the interface of In₀.₁₂₅Al₀.₆₈₇₅Ga₀.₁₈₇₅N with AlₓGa₁₋ₓN (x = 0.3125) on a (0001) AlN substrate was studied in ML-HSE06 + SOC (remark: this method failed a lab check), where its conduction band step from the first layer to the second layer equals 0.04 eV.
the interface of AlₓGa₁₋ₓSb (x = 0.3125) with InAs₁₋ₓSbₓ (x = 0.25) on a (110) GaSb substrate was studied in ML-HSE06 + SOC (remark: this method failed a lab check), where its conduction band step from the first layer to the second layer equals -1.09 eV.
In0.75Al0.0625Ga0.1875As/In0.8125Ga0.1875As on MgS0.3125Te0.6875(001) was studied in ML-HSE06 + SOC (remark: this method failed a lab check), where its conduction band step from the first layer to the second layer equals -0.07 eV.
Within ML-HSE06 + SOC, the interface of AlₓGa₁₋ₓAs (x = 0.4375) with AlₓGa₁₋ₓAs (x = 0.375) on a (001) GaAs substrate (remark: this method failed a lab check) is found to have a conduction band step from the first layer to the second layer of -0.06 eV.
Zn0.9375Cd0.0625S0.1875Se0.8125/InP on AlAs0.5P0.5(110) was studied in ML-HSE06 + SOC (remark: this method failed a lab check), where its conduction band step from the first layer to the second layer equals -0.35 eV.
Al0.5625Ga0.4375As0.625Sb0.375/Al0.9375Ga0.0625P on InP(110) was studied in ML-HSE06 + SOC (remark: this method failed a lab check), where its conduction band step from the first layer to the second layer equals -0.59 eV.
Within ML-HSE06 + SOC, In0.5Ga0.5As0.8125P0.1875/Al0.6875Ga0.3125As0.25Sb0.75 on GaAs(001) (remark: this method failed a lab check) is found to have a conduction band step from the first layer to the second layer of 0.37 eV.
In0.8125Ga0.1875As/In0.25Ga0.75As0.75P0.25 on GaAs(001) was studied in ML-HSE06 + SOC (remark: this method failed a lab check), where its conduction band step from the first layer to the second layer equals 0.46 eV.
Within ML-HSE06 + SOC, the interface of AlₓGa₁₋ₓAs (x = 0.25) with GaP on a (001) Al₀.₃₇₅Ga₀.₆₂₅P substrate (remark: this method failed a lab check) is found to have a conduction band step from the first layer to the second layer of 0.06 eV.
the interface of InₓGa₁₋ₓAs (x = 0.625) with ZnₓMg₁₋ₓSe (x = 0.875) on a (110) GaAs substrate was studied in ML-HSE06 + SOC (remark: this method failed a lab check), where its conduction band step from the first layer to the second layer equals 0.53 eV.
Within ML-HSE06 + SOC, the interface of Al₀.₅Ga₀.₅As₀.₈₁₂₅Sb₀.₁₈₇₅ with MgSe on a (001) InP substrate (remark: this method failed a lab check) is found to have a conduction band step from the first layer to the second layer of 0.11 eV.
Within ML-HSE06 + SOC, the interface of ZnₓCd₁₋ₓS (x = 0.375) with Si₁₋ₓGeₓ (x = 0.84375) on a (110) GaAs substrate (remark: this method failed a lab check) is found to have a conduction band step from the first layer to the second layer of 0.33 eV.
Within ML-HSE06 + SOC, the interface of Al₀.₁₂₅Ga₀.₈₇₅As₀.₆₂₅Sb₀.₃₇₅ with CdₓMg₁₋ₓSe (x = 0.125) on a (001) InP substrate (remark: this method failed a lab check) is found to have a conduction band step from the first layer to the second layer of 0.29 eV.
Within ML-HSE06 + SOC, AlAs0.75P0.25/AlAs0.5625P0.4375 on GaAs(110) (remark: this method failed a lab check) is found to have a conduction band step from the first layer to the second layer of -0.05 eV.
the interface of AlₓGa₁₋ₓAs (x = 0.375) with In₀.₅₆₂₅Al₀.₄₃₇₅As₀.₁₈₇₅P₀.₈₁₂₅ on a (110) Ge substrate was studied in ML-HSE06 + SOC (remark: this method failed a lab check), where its conduction band step from the first layer to the second layer equals -0.18 eV.
Within ML-HSE06 + SOC, the interface of CdS₁₋ₓTeₓ (x = 0.1875) with Al₀.₆₂₅Ga₀.₃₇₅As₀.₇₅Sb₀.₂₅ on a (001) InP substrate (remark: this method failed a lab check) is found to have a conduction band step from the first layer to the second layer of 0.94 eV.
Within ML-HSE06 + SOC, Al0.5625Ga0.4375N0.6875P0.3125/Al0.375Ga0.625As0.375Sb0.625 on InAs(110) (remark: this method failed a lab check) is found to have a conduction band step from the first layer to the second layer of 0.40 eV.
the interface of ZnS₁₋ₓTeₓ (x = 0.9375) with InₓAl₁₋ₓSb (x = 0.25) on a (001) InP substrate was studied in ML-HSE06 + SOC (remark: this method failed a lab check), where its conduction band step from the first layer to the second layer equals -0.39 eV.
Within ML-HSE06 + SOC, the interface of Si₁₋ₓGeₓ (x = 0.5) with Si₁₋ₓGeₓ (x = 0.5625) on a (001) Si₀.₅Ge₀.₅ substrate (remark: this method failed a lab check) is found to have a conduction band step from the first layer to the second layer of 0.05 eV.
Within ML-HSE06 + SOC, the interface of GaAs₁₋ₓPₓ (x = 0.125) with InₓAl₁₋ₓP (x = 0.5) on a (110) GaAs substrate (remark: this method failed a lab check) is found to have a conduction band step from the first layer to the second layer of 0.08 eV.
Within ML-HSE06 + SOC, the interface of HgₓMg₁₋ₓSe (x = 0.125) with ZnₓCd₁₋ₓTe (x = 0.9375) on a (110) GaSb substrate (remark: this method failed a lab check) is found to have a conduction band step from the first layer to the second layer of 0.79 eV.
Within ML-HSE06 + SOC, the interface of Hg₀.₃₇₅Cd₀.₁₂₅Mg₀.₅Te with Hg₀.₅Cd₀.₅Se₀.₀₆₂₅Te₀.₉₃₇₅ on a (001) CdSe₀.₈₇₅Te₀.₁₂₅ substrate (remark: this method failed a lab check) is found to have a conduction band step from the first layer to the second layer of -0.60 eV.
Within ML-HSE06 + SOC, In0.625Ga0.375As0.8125P0.1875/In0.125Al0.75Ga0.125As on GaAs0.375Sb0.625(001) (remark: this method failed a lab check) is found to have a conduction band step from the first layer to the second layer of 0.75 eV.
Within ML-HSE06 + SOC, the interface of GaN with In₀.₃₁₂₅Al₀.₆₂₅Ga₀.₀₆₂₅N on a (0001) Al₀.₇₅Ga₀.₂₅N substrate (remark: this method failed a lab check) is found to have a conduction band step from the first layer to the second layer of -0.35 eV.